Task: estimate the ML-DD-RSH-CAM result for S on F's site in Ag2HfF6 [P-62m] (remark: further charges may be stable).
Answer: acceptor ionization energy (0/-) 4.14 eV

Task: estimate the ML-hybrid DFT (HSE06) result for nitrogen on the tellurium site in CuGa2AsTe2 [I-4m2, No. 119] (remark: further charges may be stable).
Answer: acceptor ionization energy (0/-) 0.04 eV